Surrogate-model predictions

ML-r2SCAN+rVV10 predicts that a cubic NiAl (110)/cubic LaMg (100) stack has a work of separation of 2.34 J/m².
ML-r2SCAN+rVV10 predicts that a hexagonal Ti₂AlC (0001)/6H SiC (101̄0) stack (remark: this method failed a lab check: work of separation) has a work of separation of 4.8 J/m².
ML-r2SCAN+rVV10 predicts that a rhombohedral B₆As (0001)/cuprite Cu₂O (111) stack has a work of separation of 2.93 J/m².
ML-r2SCAN+rVV10 gives a monoclinic NbTe₂ (101̄)/hexagonal Cd (0001) stack a work of separation of 0.45 J/m².
ML-r2SCAN+rVV10 predicts that a tetragonal Mn₂Au (110)/Mn5Si3-type Y₅Si₃ (0001) stack has a work of separation of 2.36 J/m².
ML-r2SCAN+rVV10 gives P21/m TaSe3(10-2) on Fm-3m Co(110) a work of separation of 2.12 J/m².
ML-r2SCAN+rVV10 predicts that a hexagonal FeSn (101̄0)/hexagonal Nb₂GaC (0001) stack has a work of separation of 3.57 J/m².
ML-r2SCAN+rVV10 gives a tetragonal CuGaS₂ (110)/marcasite-type OsSb₂ (110) stack a work of separation of 0.68 J/m².
ML-r2SCAN+rVV10 gives a cubic YB₁₂ (100)/NaTl-type LiGa (111) stack a work of separation of 1.96 J/m².
ML-r2SCAN+rVV10 gives a 4H SiC (112̄0)/rhombohedral Fe₂O₃ (011̄2) stack a work of separation of 3.5 J/m².
ML-r2SCAN+rVV10 gives a Pd (001)/MoB₂ (011̄2) (rhombohedral MoB₂ type) stack (remark: this method has passed no lab check, and failed one on pairs that react) a work of separation of 4.21 J/m².
ML-r2SCAN+rVV10 predicts that a C15 LuIr₂ (111)/MAX-phase Ti₂AlN (0001) stack has a work of separation of 5.85 J/m².
ML-r2SCAN+rVV10 predicts that a perovskite NdRhO₃ (001)/rhombohedral NaLuS₂ (101̄4) stack has a work of separation of 1.16 J/m².
ML-r2SCAN+rVV10 predicts that an orthorhombic ZrPtGe (100)/cubic YP (100) stack has a work of separation of 2.29 J/m².
ML-r2SCAN+rVV10 predicts that a hexagonal WN (101̄0)/orthorhombic Nb₂C (100) stack has a work of separation of 3.16 J/m².
ML-r2SCAN+rVV10 gives a tetragonal SnO₂ (100)/trigonal CaCd₂Sb₂ (0001) stack a work of separation of 0.68 J/m².
ML-r2SCAN+rVV10 predicts that P21/c As2Se3(010) on Pm-3m Mg3NF3(100) has a work of separation of 0.3 J/m².
ML-r2SCAN+rVV10 predicts that a fcc Pt (111)/PbFCl-type NdOCl (001) stack (remark: this method failed a lab check: work of separation) has a work of separation of 0.55 J/m².
ML-r2SCAN+rVV10 gives I-42d CdSnP2(110) on I-42m Cu2ZnSiTe4(110) a work of separation of 0.86 J/m².
ML-r2SCAN+rVV10 gives I4/mcm CuAl2(110) on F-43m ZnTe(111)A (remark: this method failed a lab check: work of separation) a work of separation of 1.11 J/m².
ML-r2SCAN+rVV10 predicts that Fm-3m Pb(110) on Pnma YScO3(110) (remark: this method failed a lab check: work of separation) has a work of separation of 0.69 J/m².
ML-r2SCAN+rVV10 gives a rhombohedral Ti₅Al₂C₃ (0001)/hexagonal Ti (0001) stack a work of separation of 4.6 J/m².
ML-r2SCAN+rVV10 predicts that P6/mmm CoSn(20-21) on Pm-3m TmTl(110) has a work of separation of 2.2 J/m².
ML-r2SCAN+rVV10 predicts that a monoclinic NbTe₂ (101̄)/trigonal Ho₂O₂Se (011̄1) stack (remark: this method failed a lab check: work of separation) has a work of separation of 0.56 J/m².
ML-r2SCAN+rVV10 predicts that Pm-3n Nb3Pt(110) on F-43m NbFeSb(110) (remark: this method failed a lab check: work of separation) has a work of separation of 3.68 J/m².
ML-r2SCAN+rVV10 gives a cubic BaNbO₃ (100)/tetragonal CoPt (101) stack a work of separation of 2.35 J/m².
ML-r2SCAN+rVV10 gives a fcc Rh (110)/tetragonal LaCuOS (101) stack (remark: this method failed a lab check: work of separation) a work of separation of 2.14 J/m².
ML-r2SCAN+rVV10 gives a rhombohedral LaCuO₂ (011̄2)/orthorhombic GeSe (100) stack a work of separation of 0.61 J/m².
ML-r2SCAN+rVV10 gives a monoclinic Ni₃Sn₄ (100)/cubic TiIr₃ (110) stack a work of separation of 4.35 J/m².
ML-r2SCAN+rVV10 predicts that Pmmn RuB2(110) on Pm-3m Ba3SnO(110) has a work of separation of 1.43 J/m².
ML-r2SCAN+rVV10 predicts that an orthorhombic LaFeO₃ (110)/tetragonal Ga₂AsP (100) [zincblende (110)] stack has a work of separation of 0.94 J/m².
ML-r2SCAN+rVV10 predicts that a B2 HoRh (111)/A15 Nb₃Te (111) stack has a work of separation of 3.74 J/m².